Surrogate-model predictions

| Formula | Theory | Remark | Work of separation W_sep [J/m^2] |
|---|---|---|---|
| Pm-3m TmMg(100) on Fm-3m ThGe(100) | estimated r²SCAN+rVV10 | - | 2.13 |
| orthorhombic TaNi3(010) deposited on orthorhombic RuB2(100) | estimated r²SCAN+rVV10 | - | 5.3 |
| hexagonal Ti2GaC(0001) deposited on cubic NbC(100) | estimated r²SCAN+rVV10 | - | 4.03 |
| cubic Nb(110) deposited on tetragonal Ga2AsP(112) [zincblende (110)] | estimated r²SCAN+rVV10 | this method failed a lab check: work of separation | 2.64 |
| Os(0001) on LiCl(001) (rock salt structure) | estimated r²SCAN+rVV10 | this method failed a lab check: a work of adhesion's change between two substrates | 0.44 |
| tetragonal Co2B(101) deposited on cubic Ge(111) | estimated r²SCAN+rVV10 | this method failed a lab check: work of separation | 2.68 |
| W(100) (Pm-3n) deposited on cubic Ir(111) | estimated r²SCAN+rVV10 | - | 6.15 |
| P4/nmm ZrSiS(001) on P63/mmc Ta4AlC3(0001) | estimated r²SCAN+rVV10 | - | 2.35 |
| orthorhombic NiSb2(101) deposited on cubic CsPbCl3(100) | estimated r²SCAN+rVV10 | this method failed a lab check: work of separation | 0.38 |
| Fd-3m Bi2Sn2O7(110) on Cmcm CaPtO3(110) | estimated r²SCAN+rVV10 | - | 1.16 |
| cubic Si(100) deposited on orthorhombic ZnGeN2(100) | estimated r²SCAN+rVV10 | - | 2.51 |
| Fm-3m Pt(110) on Fm-3m Co2MnSi(211) | estimated r²SCAN+rVV10 | - | 5.02 |
| tetragonal MnPd(101) deposited on cubic BAs(110) | estimated r²SCAN+rVV10 | this method failed a lab check: work of separation | 2.11 |
| cubic ZrC(100) deposited on orthorhombic MoGe2(001) | estimated r²SCAN+rVV10 | - | 2.64 |
| cubic TaN(100) deposited on cubic LuPd(100) | estimated r²SCAN+rVV10 | - | 2.8 |
| cubic TbMg(111) deposited on trigonal Ti6O(10-10) | estimated r²SCAN+rVV10 | - | 2.96 |
| Im-3m Na(100) on Immm V3B4(112) | estimated r²SCAN+rVV10 | - | 1.19 |
| W(110) (Im-3m) deposited on cubic HoTl(111) | estimated r²SCAN+rVV10 | - | 3.13 |
| C2/m Ni3Sn4(100) on Pnna GeAsSe(001) | estimated r²SCAN+rVV10 | this method failed a lab check: work of separation | 1.05 |
| cubic YIr2(111) deposited on trigonal PtTe2(0001) | estimated r²SCAN+rVV10 | - | 2.14 |
| hexagonal ZnS(10-10) [4H polytype] deposited on orthorhombic Rb2PtS2(011) | estimated r²SCAN+rVV10 | - | 0.63 |
| Pnnm Pd2B(010) on I4/mcm Hf2Si(001) | estimated r²SCAN+rVV10 | - | 4.17 |
| orthorhombic BaPd(111) deposited on monoclinic Al2Ge2O7(100) | estimated r²SCAN+rVV10 | this method failed a lab check: work of separation | 2.29 |
| hexagonal NiSb(0001) deposited on hexagonal Ti2AlN(0001) | estimated r²SCAN+rVV10 | - | 4.26 |
| rhombohedral B6P(0001) deposited on tetragonal CaZnF4(101) | estimated r²SCAN+rVV10 | - | 2.54 |
| W(110) (Im-3m) deposited on tetragonal ZrH2(101) | estimated r²SCAN+rVV10 | - | 3.62 |
| cubic TmTl(111) deposited on orthorhombic TlI(010) | estimated r²SCAN+rVV10 | this method failed a lab check: work of separation | 1.14 |
| cubic Nb(110) deposited on tetragonal Ca3BN3(110) | estimated r²SCAN+rVV10 | this method failed a lab check: work of separation | 2.03 |
| SiO2(001) (α-cristobalite structure) with a RuAl(110) overlayer | estimated r²SCAN+rVV10 | this method failed a lab check: a work of adhesion's change between two substrates | 1.9 |
| cubic Li(100) deposited on cubic ZrN(100) | estimated r²SCAN+rVV10 | - | 1.5 |
| monoclinic Ir4Si5(001) deposited on cubic CdSe(110) | estimated r²SCAN+rVV10 | this method failed a lab check: work of separation | 1.18 |
| tetragonal SnO2(101) deposited on tetragonal CuBSe2(110) | estimated r²SCAN+rVV10 | - | 1.15 |